Every entry in this file is a machine-learned estimate of what the listed functional would return, not a calculated or measured result. Some random noise has been added.

When vanadium at an interstitial site sitting between the TiPt3 film and the Si(111) surface (remark: an idealized interface) is treated with ML-predicted DFT-r2SCAN, the segregation energy is about -1.50 eV.
Note on the Sn_Si substitutional defect located at the Si(110)/PdSi boundary (remark: an idealized interface): segregation energy per atom (most stable interface position minus a position inside the semiconductor) with ML-predicted DFT-r2SCAN is about -0.5 eV.
The ML-predicted DFT-r2SCAN result for the segregation energy per dopant atom of the Ir (fcc)/Si(111) interface with the Ag_i defect (remark: an idealized interface) is -2.3 eV.
Here the bulk-to-interface transfer energy (dopant energy at the best interface site minus that in the semiconductor) for one gallium atom in place of a host Ge atom sitting between the Hf5Si3 film and the Ge(100) surface (remark: an idealized interface) is given by ML-predicted DFT-r2SCAN as -0.7 eV.
[ML-predicted DFT-r2SCAN] The bulk-to-interface segregation energy for selenium occupying one Si site at the interface of Ru (hcp) on SiGe(100) (remark: an idealized interface) is -2.1 eV.
The segregation energy for Yb3Ge5 on Si(111) with platinum at an interstitial site at the interface (remark: an idealized interface), according to ML-predicted DFT-r2SCAN, is about -2.1 eV.
[ML-predicted DFT-r2SCAN] The dopant segregation energy for an interstitial gold atom at the interface of Cu on Si(100) (remark: an idealized interface) is -2.1 eV.
The ML-predicted DFT-r2SCAN prediction for the segregation energy (minimum dopant energy over interface sites minus its energy within the semiconductor) of an interface between Ca5Ge3 and Si(100) containing nickel at an interstitial site (remark: an idealized interface) is -1.0 eV.
Density functional theory with ML-predicted DFT-r2SCAN puts the energy of segregation (dopant at the optimal interface site minus dopant in the semiconductor) for nitrogen on the Ge sublattice at the Ge(110) face beneath a layer of PdH (remark: an idealized interface) at -1.4 eV.
We consider the As_Ge substitutional defect at the plane of contact between Zr and Ge(111) (remark: an idealized interface), for which the ML-predicted DFT-r2SCAN segregation energy per dopant atom is -1.4 eV.
